None of the values below was calculated or measured; each is a machine-learned estimate of what the named method would yield. Some random noise has been added.

Evaluating the binding energy (positive if they attract) (between neutral defects) for Br on Te's site next to Br on Te's site in ZnTe (F-43m) with ML-HSE06 gives about 0.3 eV.
In the ML-r2SCAN description of one ruthenium atom in an interstitial position where RhGe (MnP type) meets Ge(100) (remark: an idealized interface), the interfacial segregation energy is about -2.9 eV.
The table lists the ML-r²SCAN+rVV10 relaxed separation work for the Al(111)-on-B-terminated aluminium diboride-type HfB₂(0001) interface carrying fluorine at a dose of 1.3e15 cm^-2 (remark: this method has passed no lab check, and failed one on pairs that react) as 2.35 J m⁻².
What does ML-r²SCAN+rVV10 give for the work of adhesion (energy per area to part the interface into relaxed surfaces, leaving the impurity where the energy is lower) of the Co(0001)/zircon-type ScPO₄(100) interface after the addition of 0.14 ML of hydrogen (remark: this method failed a lab check: a work of adhesion's change between two substrates)? 0.9 J m⁻².
Checked the ML-r2SCAN segregation energy (dopant energy at the best interface site minus that inside the semiconductor) for zinc substituting for Si in the interfacial region of TiAl₃/Si(100) (remark: an idealized interface) and got -2.5 eV.
In this work, the relaxed separation energy per unit area for the Ni(111)/rutile-type IrO₂(110) interface after the addition of carbon at an areal density of 5.0 nm^-2 (remark: not checked against measurements) at the ML-r2SCAN level is about 2.2 J m⁻².
The value we adopt for the ML-HSE06 pair binding energy (neutral pair from neutral constituents, positive = bound) of a Ti_W-Sb_W pair in 2H-WS2 (P6_3/mmc, no. 194) is 0.6 eV.
Property: solute segregation energy (energy with the dopant at its preferred interface site less that with it in the semiconductor); system: the carbon-on-Si substitution at the boundary between Si(110) and a film of Cr₃Ga (remark: an idealized interface); ML-r2SCAN value: -0.65 eV.
Q: What is the ML-HSE06 binding energy (neutral defects, positive if bound) for a vacancy of As next to Si on Al's site in zinc-blende AlAs (F-43m)? A: 1.0 eV.
Next is the nitrogen interstitial at the plane of contact between TiGa₃ (relaxed from COD 1533859) and Si(100) (remark: an idealized interface), where ML-r2SCAN puts the segregation energy at -1.42 eV.
Within ML-r2SCAN, the interface segregation energy (lowest-energy interface site minus semiconductor bulk site) for one zirconium atom in an interstitial position at the interface that Si(110) forms with GdSi (remark: an idealized interface) comes to -3.4 eV.
Within ML-r2SCAN, the interface segregation energy for zinc on the Si sublattice at the interface between Pb and Si(110) (remark: an idealized interface) comes to about -1.38 eV.
The short answer is that the ML-HSE06 attachment energy (one extra neutral interstitial joining a neutral cluster, positive if bound) for the Ni_i defect attached to a monovacancy with one B substituted in its first shell in diamond-cubic Ge (Fd-3m) is 3.08 eV.
